Estimates, from a fitted model

For each compound: ML-estimated bandgap [electronvolts]; ML-estimated Debye temperature [K]; ML-estimated polycrystalline Young's modulus [GPa]; ML-estimated thermal conductivity [W m⁻¹ K⁻¹]
Na1.85Ag0.15S 2.62 322 41.0 2.1
CaMgGeO₄ 5.61 525 128 3.7
La₀.₄Y₀.₆H₃ 2.28 454 116 3.8
Na₁.₃Li₀.₇S 3.68 418 53 4.5
KZn₂BBr₂S₃ 4.76 189 26.6 1.2
Zn₀.₈₃Mn₀.₁₇Ga₂Se₄ 2.41 252 63 3.0
RbSb(SO₄)₂ 4.62 255 35.5 1.5
LaAl0.6Ga0.4O3 5.19 507 231 5.5
KGaS₂ 3.65 249 37.4 2.8
Na₈RbGa₂₁O₃₆ 4.00 423 101 5.0
Fe₂Cu₃S₀.₀₃Se₅.₉₇O₁₈ 2.61 297 60 2.3
Ce₀.₈₈Pr₀.₁₂O₁.₉ 3.16 445 210 7.4
Hf₀.₉₇Ti₁.₀₃O₄ 3.55 512 232 3.6
Cu₀.₉₅Zn₀.₀₅GeO₃ 3.48 373 87 6.8
Cs₀.₁₅Na₀.₈₅ScTe₂ 1.34 207 48.9 1.3
FeTa₀.₉₆Nb₀.₀₄O₄ [P2/c] 2.17 495 232 5.2
ordered ZnTe₀.₅S₀.₅ 2.54 269 75 5.2
K₄BaTbCuSe₇ 1.75 197 38.5 0.65
EuCdGaSe4 1.99 191 47.5 1.4
Cs₂SnBr₀.₁Cl₅.₉ 4.56 130 13.3 0.76
Cs₁.₇Rb₀.₃LiBiI₆ 1.90 110 16.3 0.24
AlGeAgSe₃.₈S₀.₂ 2.26 214 48.9 0.61
DyGaSe₃ 1.95 218 62 1.1
Ca0.12Sr2.88Al2As4 1.50 274 72 1.6